ML estimates for possibly hypothetical materials

Formula, Functional, Remark, Work of separation [J/m²]
CuPd(110) bonded to RhSi(001), ML-r²SCAN+rVV10, this method failed a lab check, 3.34
Zn(0001) on GeO2(110) (rutile structure), ML-r²SCAN+rVV10, this method failed a lab check, 0.81
Au(111) bonded to RuO2(110), ML-r²SCAN+rVV10, this method failed a lab check, 1.20
RuAl(110) on Hf-ended SrHfO3(010) (orthorhombic perovskite structure), ML-r²SCAN+rVV10, this method failed a lab check, 1.49
Pt3Sn(111) on RhSi(001) (FeSi structure), ML-r²SCAN+rVV10, this method failed a lab check, 3.01
Cd(0001) bonded to ScPO4(100), ML-r²SCAN+rVV10, this method failed a lab check, 0.41
La(111) bonded to Mo2C(111), ML-r²SCAN+rVV10, this method failed a lab check, 3.16
La(001) bonded to Ru-terminated RuSi(111), ML-r²SCAN+rVV10, this method failed a lab check, 3.20
Mo(110) on CaWO4(112) (scheelite structure), ML-r²SCAN+rVV10, this method failed a lab check, 1.25
Cu(001) bonded to WSi-terminated W5Si3(110), ML-r²SCAN+rVV10, this method failed a lab check, 3.89
Re(0001) bonded to MoB(112), ML-r²SCAN+rVV10, this method failed a lab check, 5.05
Re(0001) bonded to LaInO3(001), ML-r²SCAN+rVV10, this method failed a lab check, 2.23
Au(001) bonded to La2SiO5(100), ML-r²SCAN+rVV10, this method failed a lab check, 0.84
Ir(001) bonded to Nb-terminated Nb2AlC(0001), ML-r²SCAN+rVV10, this method failed a lab check, 6.59
Rh(001) on VN(001) (rock salt structure), ML-r²SCAN+rVV10, this method failed a lab check, 3.03
Hf(0001) on B-ended W2B(001) (CuAl2 structure), ML-r²SCAN+rVV10, this method failed a lab check, 5.07